Values estimated by a neural network for possibly hypothetical materials (not simulated directly).

When In2S3SeZn (C2, monoclinic) is calculated with ML-DFT-r2SCAN, the ΔEf is -0.80 eV/atom. When CsPbIBr2 (P4/mbm) is calculated with ML-DFT-r2SCAN, the ΔEf is -1.38 eV/atom. We ran ML-DFT-r2SCAN on Ba4Sn3Zn (Pmm2, orthorhombic) and found that its ΔEf is -0.68 eV/atom. We ran ML-DFT-r2SCAN on BeMn3Si4 (P4/mmm, tetragonal) and found that its ΔEf is -0.18 eV/atom. When Ag21FePt15W2 (P-31m, trigonal) is calculated with ML-DFT-r2SCAN, the ΔEf is -0.05 eV/atom. We ran ML-r2SCAN+rVV10 on As2HgSe6 (Fdd2, orthorhombic) and found that its ΔEf is -0.06 eV/atom. We ran ML-DFT-HSE06 on Mg2O7SW (P21, monoclinic) and found that its ΔEf is -2.21 eV/atom. We ran ML-r2SCAN+rVV10 on BaCuBr3 (P21/c) and found that its ΔEf is -1.64 eV/atom.